Estimates for ideal, clean interfaces

ML-predicted r2SCAN+rVV10 gives I-42d CuGaS2(101) on top of P2_1/m ZrSe3(001) an interfacial work of separation of 0.3 J/m^2.
ML-predicted r2SCAN+rVV10 predicts that Pm-3m LaB6(111) on Fm-3m NdSe(100) has an interfacial work of separation of 1.2 J/m^2.
ML-predicted r2SCAN+rVV10 predicts that R-3m CuRhO2(10-14) on top of P6_3mc CdSe(11-20) has an interfacial work of separation of 0.9 J/m^2.
ML-predicted r2SCAN+rVV10 predicts that Pm-3m CoAl(110) on top of Pbam PbZrO3(001) (remark: this method failed a lab check: work of separation) has an interfacial work of separation of 1.4 J/m^2.
ML-predicted r2SCAN+rVV10 predicts that P6_3/mmc Pm(0001) on top of P6_3/mmc Mo2GaC(10-12) has an interfacial work of separation of 3.3 J/m^2.
ML-predicted r2SCAN+rVV10 predicts that P6_3mc Ru7B3(11-20) on top of P4_2/mnm ZnF2(100) (remark: this method failed a lab check: work of separation) has an interfacial work of separation of 1.1 J/m^2.
ML-predicted r2SCAN+rVV10 gives Fm-3m ThGe(100) on top of F-43m DyNiSb(110) (remark: this method failed a lab check: work of separation) an interfacial work of separation of 1.9 J/m^2.
ML-predicted r2SCAN+rVV10 gives Pm-3n V3Ge(100) on P4/nmm PbClF(001) (remark: this method failed a lab check: work of separation) an interfacial work of separation of 1.1 J/m^2.
ML-predicted r2SCAN+rVV10 predicts that I-42d ZnSiAs2(100) on top of R-3c LaAlO3(01-12) has an interfacial work of separation of 1.2 J/m^2.
ML-predicted r2SCAN+rVV10 predicts that I4/mcm Nb5Ge3(101) on top of Pbcm CaNb2O4(010) (remark: this method failed a lab check: work of separation) has an interfacial work of separation of 1.4 J/m^2.
ML-predicted r2SCAN+rVV10 gives P4/mmm TiAl(001) on top of F-43m BAs(111)A (remark: this method failed a lab check: work of separation) an interfacial work of separation of 4.1 J/m^2.
ML-predicted r2SCAN+rVV10 predicts that P4/mmm MnPt(101) on Pm-3m LaSn3(100) has an interfacial work of separation of 2.4 J/m^2.